Formula & Symmetry & Method & Density of states effective mass of holes [mₑ] \\
\hline
Cs$_{2}$(OH)Cl & Pc, monoclinic & ML-r2SCAN+rVV10 & 13.0 \\
C$_{14}$H$_{12}$ClSO & P$\bar{1}$, triclinic & ML-r2SCAN+rVV10 & 6.7 \\
C5H16NO5As & P-1 & ML-r2SCAN+rVV10 & 15.5 \\
Na$_{5}$Ac$_{2}$Y$_{3}$Zn$_{10}$Te$_{20}$ & P2$_{1}$/c, monoclinic & ML-r2SCAN+rVV10 & 0.94 \\